Learned estimates of DFT results for possibly hypothetical materials (not first-principles results).

ML-r²SCAN+rVV10 run on Fm-3m Mg2Sn(111) on Pnma GdAlO3(001) (remark: this method failed a lab check) finished: ideal work of separation = 1.08 J/m2